compound; space group; system; functional; remark; result
BaCl2·2H2O; C2/m; (31-1) facet, from the bulk band edges; ML-r²SCAN+U+rVV10; -; ionization potential 7.23 eV
RbLi4VO5; P-1; -; ML-r2SCAN; -; hole effective mass 5.3 m₀
P6/mmm MgB2(0001) on Fd-3m Ag2MoO4(111); -; -; ML-r²SCAN+rVV10 with HSE06 band edges; this method failed a lab check; barrier height ΦBn 1.52 eV
RbSr3H8I; P2_1; -; ML-r²SCAN+rVV10; -; hole effective mass 2.45 m₀
YTi2Si2; P4/mbm; (301) surface; ML-r2SCAN; -; γ_surf 1.77 J/m²
amorphous Si0.92Ti0.08O1.24N0.507; -; -; ML-r2SCAN; a learned potential made the glass; energy of formation per atom -2.29 eV atom⁻¹
a-SiO2/(Ga,Zr)Ox/a-HfO2 (Ga:Zr = 75:25 in the interlayer); -; -; ML-r2SCAN; "a learned potential made the glass; this method failed a lab check; the HfO2 is largely crystalline"; change in threshold voltage 0.078 V
Al0.4375Ga0.5625Sb/In0.8125Al0.1875As0.3125Sb0.6875 on In0.625Ga0.375Sb(001); -; -; ML-HSE06+SOC; this method failed a lab check; electron barrier from Al0.4375Ga0.5625Sb into In0.8125Al0.1875As0.3125Sb0.6875 -0.52 eV